Crystal, Space group, Functional, Predicted band gap Eg [eV]
Sr3Ca3Si2Ni3Pt3, "R-3m, no. 166", ML-DFT-HSE06, 0.0
AlMo4Se8, "F-43m, no. 216", ML-GW (G0W0@HSE06), 1.0
Na23N8H, P3m1, ML-DFT-HSE06, 0.3
Mg2IrBi, "P4/mmm, no. 123", ML-DFT-HSE06, 0.0